Machine-learning estimates for real and hypothetical materials (not calculations).

| crystal | symmetry | system | theory | remark | (+1/0) charge transition level below the CBM [eV] |
|---|---|---|---|---|---|
| zinc aluminum telluride (ZnAl2Te4) | I-4 | silicon-on-aluminum substitution | ML-hybrid DFT (HSE06) | further charges may be stable | 0.75 |